Estimated by a model fitted to DFT

monoclinic HfO2 (space group P21/c), Ba on Hf's site next to interstitial N
functional: ML-predicted HSE06 hybrid DFT
remark: shallow levels aren't counted
(1+/0) thermodynamic transition level above the valence band edge: 1.65 eV